Task: estimate the ML-r²SCAN+rVV10 result for an Al(111)/Y2Si2O7(110) (thortveitite structure) stack (remark: this method failed a lab check).
Answer: work of separation 0.84 J/m²

Q: What does ML-r²SCAN+rVV10 give for a Cr(110)/TiSi(001) (FeB structure) stack (remark: this method failed a lab check)?
A: The work of separation is 3.57 J/m².

Task: estimate the ML-r²SCAN+rVV10 result for a Ni(111)/MgAl2O4(001) (spinel structure) stack (remark: this method failed a lab check).
Answer: work of separation 1.01 J/m²

Task: estimate the ML-r²SCAN+rVV10 result for a Hf(0001)/TaN-terminated Ta2N(10−11) (ε-Fe2N structure) stack (remark: this method failed a lab check).
Answer: work of separation 4.01 J/m²

Q: What does ML-r²SCAN+rVV10 give for a Cd(0001)/HfSi(210) (FeB structure) stack (remark: this method failed a lab check)?
A: The work of separation is 1.48 J/m².

Q: What does ML-r²SCAN+rVV10 give for a Sr(111)/Si3N4(0001) (α-silicon nitride structure) stack (remark: this method failed a lab check)?
A: The work of separation is 1.99 J/m².

Task: estimate the ML-r²SCAN+rVV10 result for a Cd(0001)/TiSi2(111) (C54 structure) stack (remark: this method failed a lab check).
Answer: work of separation 1.11 J/m²

Task: estimate the ML-r²SCAN+rVV10 result for an Ir(001)/SnO2-terminated BaSnO3(001) (cubic perovskite structure) stack (remark: this method failed a lab check).
Answer: work of separation 2.30 J/m²

Task: estimate the ML-r²SCAN+rVV10 result for a Re(0001)/NbO(110) (niobium monoxide structure) stack (remark: this method failed a lab check).
Answer: work of separation 3.71 J/m²

Q: What does ML-r²SCAN+rVV10 give for a CuAu(101)/Si3N4(0001) (β-silicon nitride structure) stack (remark: this method failed a lab check)?
A: The work of separation is 1.43 J/m².

Q: What does ML-r²SCAN+rVV10 give for a Pd(111)/Ti2N(110) (anti-rutile structure) stack (remark: this method failed a lab check)?
A: The work of separation is 4.38 J/m².

Q: What does ML-r²SCAN+rVV10 give for a Pt(001)/NiSi(111) (MnP structure) stack (remark: this method failed a lab check)?
A: The work of separation is 4.49 J/m².